Estimates from a network trained on simulations for possibly hypothetical materials

Ba₃Co₂FeO₉ (Cm) was studied in ML-HSE, where its electronic contribution to the dielectric constant equals 5.98.
Within ML-r²SCAN, amorphous SiO₂/HfO₂ with a mixed-oxide dipole layer (75% Na, 25% Te) (remark: a learned potential made the glass; this method failed a lab check; the HfO2 is largely crystalline) is found to have a ΔVt of -1.372 V.
Within ML-r²SCAN, RhPt12Ga3 (P4/mmm) is found to have a free-carrier plasma frequency of 3.67 eV.
Within ML-HSE06 + SOC, In0.4375Ga0.5625As/GaSb on InAs0.9375Sb0.0625(001) (remark: this method failed a lab check) is found to have a ΔE_v (In₀.₄₃₇₅Ga₀.₅₆₂₅As relative to GaSb) of -0.36 eV.